ML estimates

When a (001)-oriented Zn$_{2}$SnN$_{2}$I$_{2}$ surface (P-4m2) is calculated with ML-r2SCAN+rVV10, the ionization energy is 5.89 eV.

When a neutral O-site vacancy in barium calcium oxide Ba$_{2}$CaO$_{3}$ (Immm) (O-rich) is calculated with ML-r2SCAN+rVV10, the formation energy E$_{f}$ is 6.15 eV.

When Ba₂CuTeO₆ (No. 123) is calculated with ML-r2SCAN, the ΔH$_{f}$ is -1.95 eV/atom.

We ran an ML model of a dielectric-dependent hybrid with spin–orbit coupling on the β-AlIn$_{0.5}$Ga$_{0.5}$O$_{3}$/β-(Sc$_{0.125}$Ga$_{0.875}$)$_{2}$O$_{3}$ heterojunction grown on β-Al$_{0.5}$Ga$_{1.5}$O$_{3}$(−201) (remark: this method failed a lab check) and found that its E$_{v}$(β-AlIn$_{0.5}$Ga$_{0.5}$O$_{3}$) - E$_{v}$(β-Sc$_{0.25}$Ga$_{1.75}$O$_{3}$) is 0.28 eV.

When the rubidium yttrium telluride RbYTe$_{2}$ (P-1) is calculated with ML-r2SCAN, the average electron effective mass is 0.58 m_0.

We ran ML-r2SCAN+rVV10 on non-crystalline Ge$_{8}$Nb$_{2}$S$_{90}$ (remark: a learned potential made the glass) and found that its E is 10.8 GPa.

We ran ML-r2SCAN+rVV10 on bilayer NaBi(SeH)4 (remark: this method failed a lab check) and found that its ideal work of separation is 0.290 J/m².

When a substitutional N impurity at the O site in barium tetragermanate-type BaSi$_{4}$O$_{9}$ (P321) is calculated with ML-HSE06 (remark: further charges may be stable), the (0/+) defect level above the top of the valence band is 1.07 eV.

We ran ML-r2SCAN on the sodium barium plutonium oxide Na$_{2}$BaPuO$_{4}$ (P2/m) and found that its valence-band hole effective mass is 6.3 m_0.

We ran ML-r2SCAN on RhCuAuHf intermetallic (Pmmm) and found that its estimated band gap is 0.00 eV.

We ran ML-HSE06 on the (104) surface plane of copper aluminum oxide CuAlO$_{2}$ (P4$_{1}$2$_{1}$2) (from the bulk band edges) and found that its ionization energy is 6.34 eV.

We ran ML-r2SCAN+rVV10 with HSE06 band edges on the Re(0001)/SiC(110) (zinc blende type) interface and found that its Φ$_{Bn}$ is 0.61 eV.

When the potassium technetium bromide KTc$_{2}$Br$_{6}$ (P-31m) is calculated with ML-HSE06, the estimated band gap is 0.27 eV.

We ran ML-TASK on KMg2(BO3)Br2 (R32) and found that its estimated band gap is 6.78 eV.

When the InAs/InAlP (68.75% In) heterojunction grown on InAs(001) is calculated with ML-HSE06 with spin–orbit coupling (remark: this method failed a lab check), the E$_{c}$(In$_{0.6875}$Al$_{0.3125}$P) - E$_{c}$(InAs) is 0.81 eV.

When Fm-3m LiBr(100) on P63/mmc CuAlO2(10-10) is calculated with ML-r2SCAN+rVV10 (remark: this method failed a lab check), the work of separation W$_{sep}$ is 0.40 J/m².

When Ti3WIr2 (P4/mmm) is calculated with ML-r2SCAN, the Drude plasma frequency is 4.11 eV.

We ran ML-r2SCAN+rVV10 on non-crystalline Si$_{0.76}$Sc$_{0.24}$O$_{1.88}$ (remark: a learned potential made the glass) and found that its ΔE$_{form}$ is -3.12 eV/atom.

When non-crystalline Ag$_{55}$S$_{30}$Te$_{15}$ is calculated with ML-r2SCAN+rVV10 (remark: a learned potential made the glass), the ΔE$_{form}$ is -0.02 eV/atom.

When a neutral Ti-site vacancy in TaTi$_{4}$Nb$_{3}$ intermetallic (P-62m) (Ti-rich) is calculated with ML-r2SCAN, the formation energy E$_{f}$ is 2.17 eV.

We ran ML-r2SCAN+rVV10 on TeAs4P2Se2S7 (P21/m) (remark: without LO-TO splitting) and found that its top zone-centre optical mode is 563 cm^-1.

We ran ML-r2SCAN+rVV10 on a LaCuOSe(101)/RuS$_{2}$(100) junction, fit 2 (remark: this method failed a lab check) and found that its work of separation W$_{sep}$ is 0.95 J/m².

We ran ML-r2SCAN on the (10-1) surface plane of chromium cobalt phosphide CrCoP$_{2}$ (P2$_{1}$/m) and found that its work function Φ is 5.12 eV.

We ran ML-r2SCAN on the yttrium indium germanide Y$_{2}$In$_{5}$Ge (Pm-3m) and found that its estimated band gap is 0.00 eV.